Estimates from a network trained on simulations for materials that may not exist (not first-principles results):

Calculations on amorphous Ga1O0.6N0.6 on 4H-SiC with ML-r2SCAN with hybrid band edges (remark: a learned potential made the glass; this method failed a lab check) yield a conduction band offset Ec(Ga1O0.6N0.6) − Ec(4H-SiC) of -1.2 eV. Calculations on the amorphous Ti0.6Ga0.4O1.8–4H-SiC interface with ML-r2SCAN with hybrid band edges (remark: a learned potential made the glass; this method failed a lab check) yield a conduction band offset Ec(Ti0.6Ga0.4O1.8) − Ec(4H-SiC) of -0.1 eV. With ML-r2SCAN with hybrid band edges, we obtain for amorphous Al0.8Lu0.2O1.5 on 4H-SiC (remark: a learned potential made the glass; this method failed a lab check) a conduction band offset Ec(Al0.8Lu0.2O1.5) − Ec(4H-SiC) of 0.9 eV. Calculations on the amorphous Ti0.9Ca0.1O1.9–GaN interface with ML-r2SCAN with hybrid band edges (remark: a learned potential made the glass; this method failed a lab check) yield a conduction band offset Ec(Ti0.9Ca0.1O1.9) − Ec(GaN) of 0.7 eV. With ML-r2SCAN with hybrid band edges, we obtain for amorphous BeSrO2 on GaN (remark: a learned potential made the glass; this method failed a lab check) a conduction band offset Ec(BeSrO2) − Ec(GaN) of 1.7 eV. With ML-r2SCAN with hybrid band edges, we obtain for the amorphous Mg0.8Y0.2O1.1–GaN interface (remark: a learned potential made the glass; this method failed a lab check) a conduction band offset Ec(Mg0.8Y0.2O1.1) − Ec(GaN) of 1.0 eV. Calculations on the amorphous La0.6Y0.4O0.91N0.39–monolayer WS2 interface with ML-r2SCAN with hybrid band edges (remark: a learned potential made the glass; this method failed a lab check) yield a conduction band offset Ec(La0.6Y0.4O0.91N0.39) − Ec(WS2) of 2.2 eV. With ML-r2SCAN with hybrid band edges, we obtain for the amorphous Zr0.7Sr0.3O1.7–monolayer MoTe2 interface (remark: a learned potential made the glass; this method failed a lab check) a conduction band offset Ec(Zr0.7Sr0.3O1.7) − Ec(MoTe2) of 2.4 eV. With ML-r2SCAN with hybrid band edges, we obtain for the amorphous Ba2La2O5–monolayer WSe2 interface (remark: a learned potential made the glass; this method failed a lab check) a conduction band offset Ec(Ba2La2O5) − Ec(WSe2) of 2.7 eV. Calculations on amorphous Nb2O5 on Ga2AsSb with ML-r2SCAN with hybrid band edges (remark: a learned potential made the glass; this method failed a lab check) yield a conduction band offset Ec(Nb2O5) − Ec(Ga2AsSb) of 0.9 eV. Calculations on amorphous B0.7P0.3O1.8 on GaN with ML-r2SCAN with hybrid band edges (remark: a learned potential made the glass; this method failed a lab check) yield a conduction band offset Ec(B0.7P0.3O1.8) − Ec(GaN) of 4.8 eV. With ML-r2SCAN with hybrid band edges, we obtain for the amorphous LaYO3–Si interface (remark: a learned potential made the glass; this method failed a lab check) a conduction band offset Ec(LaYO3) − Ec(Si) of 1.7 eV. Calculations on amorphous Ga0.6Al0.4O1.5 on monolayer WSe2 with ML-r2SCAN with hybrid band edges (remark: a learned potential made the glass; this method failed a lab check) yield a conduction band offset Ec(Ga0.6Al0.4O1.5) − Ec(WSe2) of -0.1 eV. Calculations on amorphous Al2O3 on Si3Ge with ML-r2SCAN with hybrid band edges, after melting in r2SCAN (remark: this method failed a lab check) yield a conduction band offset Ec(Al2O3) − Ec(Si3Ge) of 1.9 eV. With ML-r2SCAN with hybrid band edges, we obtain for the amorphous Ge0.9Y0.1O1.95–GaP interface (remark: a learned potential made the glass; this method failed a lab check) a conduction band offset Ec(Ge0.9Y0.1O1.95) − Ec(GaP) of 0.4 eV. With ML-r2SCAN with hybrid band edges, we obtain for the amorphous Dy0.7Sr0.3O1.35–GaN interface (remark: a learned potential made the glass; this method failed a lab check; 4f levels left out) a conduction band offset Ec(Dy0.7Sr0.3O1.35) − Ec(GaN) of 1.4 eV. With ML-r2SCAN with hybrid band edges, we obtain for amorphous Ga2Mg2O5 on 3C-SiC (remark: a learned potential made the glass; this method failed a lab check) a conduction band offset Ec(Ga2Mg2O5) − Ec(3C-SiC) of 1.3 eV. With ML-r2SCAN with hybrid band edges, we obtain for the amorphous Fe2O3–In2AsP interface (remark: a learned potential made the glass; this method failed a lab check) a conduction band offset Ec(Fe2O3) − Ec(In2AsP) of 1.8 eV. With ML-r2SCAN with hybrid band edges, we obtain for the amorphous Nb0.6Nd0.4O2.1–4H-SiC interface (remark: a learned potential made the glass; this method failed a lab check; 4f levels left out) a conduction band offset Ec(Nb0.6Nd0.4O2.1) − Ec(4H-SiC) of -0.2 eV. Calculations on amorphous B0.8Hf0.2O1.37N0.15 on AlGaAs2 with ML-r2SCAN with hybrid band edges (remark: a learned potential made the glass; this method failed a lab check) yield a conduction band offset Ec(B0.8Hf0.2O1.37N0.15) − Ec(AlGaAs2) of 2.4 eV. With ML-r2SCAN with hybrid band edges, we obtain for the amorphous La0.5Al0.5O1.09N0.27–4H-SiC interface (remark: a learned potential made the glass; this method failed a lab check) a conduction band offset Ec(La0.5Al0.5O1.09N0.27) − Ec(4H-SiC) of 0.5 eV. Calculations on the amorphous ScN0.39O0.91–Ge interface with ML-r2SCAN with hybrid band edges (remark: a learned potential made the glass; this method failed a lab check) yield a conduction band offset Ec(Sc1O0.91N0.39) − Ec(Ge) of 1.9 eV. With ML-r2SCAN with hybrid band edges, we obtain for the amorphous TmN0.27O1.09–4H-SiC interface (remark: a learned potential made the glass; this method failed a lab check; 4f levels left out) a conduction band offset Ec(Tm1O1.09N0.27) − Ec(4H-SiC) of -0.2 eV. With ML-r2SCAN with hybrid band edges, we obtain for the amorphous Sc0.6P0.4O1.16N0.5–4H-SiC interface (remark: a learned potential made the glass; this method failed a lab check) a conduction band offset Ec(Sc0.6P0.4O1.16N0.5) − Ec(4H-SiC) of 1.5 eV.